{"compound": "monoclinic Na2Si3O7", "space_group": "C2/m", "method": "ML-HSE", "ε∞": 2.34}
{"compound": "RuB2 on a ZnS(110) substrate", "method": "ML-r²SCAN", "interfacial energy γ [J m-2]": 1.73}
{"compound": "a-Ga5Ge32As63 (at.%)", "method": "ML-r2SCAN+rVV10", "remark": "a learned potential made the glass", "density [g/cm^3]": 5.01}
{"compound": "trigonal K4Sc3O6(0001) slab", "space_group": "P-31m", "method": "ML-r²SCAN", "work function [eV]": 2.97}
{"compound": "Fm-3m Pt(100) on top of P-3m1 La2O2Se(0001)", "method": "ML-r2SCAN+rVV10", "remark": "this method failed a lab check", "W_sep [J m-2]": 1.66}
{"compound": "a-HfO2–PbO (84 mol% HfO2, 16 mol% PbO)", "method": "ML-r2SCAN with HSE06's shift", "remark": "a learned potential made the glass; this method failed a lab check", "estimated Eg (Tauc) [eV]": 4.24}
{"compound": "monoclinic Ag2PdGe2", "space_group": "C2/m", "method": "ML-r²SCAN", "estimated band gap Eg [eV]": 0.00}
{"compound": "monoclinic YOF", "space_group": "P21/c", "system": "substitutional vanadium impurity at the yttrium site", "method": "ML-HSE", "remark": "further charges may be stable", "ε(-/0) − Ev [eV]": 4.22}
{"compound": "monoclinic Ce2PaBi2S10", "space_group": "Pm", "method": "ML-r²SCAN", "unscreened plasma frequency [eV]": 0.53}
{"compound": "monolayer GaTe on VS2", "method": "ML-r2SCAN+rVV10 with HSE06 band edges", "remark": "this method failed a lab check", "n-type barrier height [eV]": 1.61}
{"compound": "rhombohedral Ti4Zn(01-15) slab", "space_group": "R-3m", "method": "ML-r²SCAN", "work function [eV]": 3.97}
{"compound": "Al0.25Ga0.75As/Al0.125Ga0.875Sb on GaAs(001)", "method": "ML-HSE06 + SOC", "remark": "this method failed a lab check", "barrier height for electrons going from Al0.25Ga0.75As to Al0.125Ga0.875Sb [eV]": -0.01}
{"compound": "I-42m Cu2CdSnTe4(101) on a F-43m BeS(100) substrate", "method": "ML-r2SCAN+rVV10 with HSE06 band edges", "barrier height for holes going from Cu2CdSnTe4 to BeS [eV]": 1.65}
{"compound": "MgS–GaAs1−xSbx (x = 0.125) heterointerface on a (001) GaAs substrate", "method": "ML-HSE06 + SOC", "remark": "this method failed a lab check", "barrier height for electrons going from MgS to GaAs0.875Sb0.125 [eV]": -0.57}
{"compound": "orthorhombic PuO", "space_group": "Pmmn", "method": "ML-r2SCAN+U", "orientation-averaged linear expansion coefficient α(300 K) [ppm/°C]": 10.2}
{"compound": "tetragonal ZnGaAlSiAs4", "space_group": "I-4", "method": "ML-r2SCANh", "ε∞": 9.7}